Machine-learning estimates for real and hypothetical materials:

We ran ML-r²SCAN+rVV10 with HSE06 band edges on cubic CaSe(100) on tetragonal SnO(001) and found that its valence offset (film less substrate) is -0.72 eV.
We ran ML-hybrid DFT (HSE06) on tetragonal Al4Pd3Ru3Te2 (space group P-4m2) and found that its formation energy is -0.64 eV per atom.
We ran ML-r²SCAN+U on La3N2F3 (space group P-1) (at 300 K) and found that its isotopically pure lattice thermal conductivity is 3.01 W/(m K).
When tetragonal Gd2NaO2 (space group I4/mmm) is calculated with ML-r²SCAN+rVV10, the estimated band gap is 0.00 eV.
When the (10-10) surface of hexagonal AlMo2O (space group P63/mmc) is calculated with ML-DFT (r2SCAN), the adsorption energy of N by r2SCAN is -1.37 eV.
We ran ML-r²SCAN+rVV10 on joséite-B (Bi4STe2) and found that its bulk modulus is 35.1 GPa.
When a F_S center in monoclinic SSe3Sn2Zn2 (space group C2) (in the growth environment that most promotes this defect) is calculated with ML-r²SCAN+rVV10 with HSE06 band edges (remark: further charges may be stable), the formation energy with Fermi level in mid gap is 1.05 eV.
We ran ML-DFT (r2SCAN) on Ba3W on an a-ZrO2 substrate (remark: a learned potential made the glass; this method failed a lab check) and found that its effective work function is 3.54 eV.
When monoclinic As3GaO9 (space group Cc) is calculated with ML-hybrid DFT (HSE06), the estimated band gap is 4.71 eV.
When triclinic CdCu2GeS2Te2 (space group P-1) is calculated with ML-DFT (r2SCAN), the formation energy is -0.33 eV per atom.
We ran ML-DFT (r2SCAN) on amorphous Hf19.5Al18O55.6N6.9 (remark: a learned potential made the glass) and found that its static dielectric constant is 15.1.
We ran ML-DFT (r2SCAN) on Li4FeNbSi2O9(O2) (space group Pm) and found that its formation energy is -2.45 eV per atom.
We ran ML-r²SCAN+rVV10 on tetragonal KLiSe (space group P4/nmm) (at T = 300 K) and found that its isotopically pure lattice thermal conductivity is 3.6 W/(m K).
When oxygen in copper at 650 K is calculated with ML-DFT (r2SCAN), the free energy of segregation to grain boundaries is -0.83 eV.
We ran ML-DFT (r2SCAN) on orthorhombic CaMo2V7W6 (space group Pmmm) and found that its formation energy is 0.02 eV per atom.
We ran ML-r²SCAN on a learned potential's paths on Si_i diffusion in hexagonal AuRhSc4Si3V3 (space group P63/mmc) (path: the easiest) and found that its migration barrier is 1.32 eV.